Machine-learning estimates for known or invented materials (not simulated directly).

We ran ML-DFT (r2SCAN) on MgZn2Al2Ge2 (space group P-3m1) and found that its resistivity ρ at 300 K is 19.6 μΩ·cm.